Within ML-r2SCAN+rVV10 with HSE06 band edges, the Ni(111)–ZnO(112̄0) (wurtzite structure) interface is found to have a barrier height Φ_Bn of 0.20 eV. the junction between Ga₀.₆₂₅Al₀.₃₇₅N and Al₀.₉₃₇₅In₀.₀₆₂₅N, coherently strained to (0001)-oriented Al₀.₅₆₂₅Ga₀.₄₃₇₅N was studied in ML-HSE06 with spin–orbit coupling (remark: this method failed a lab check), where its conduction band offset E_c(second layer) − E_c(first layer) equals 0.54 eV.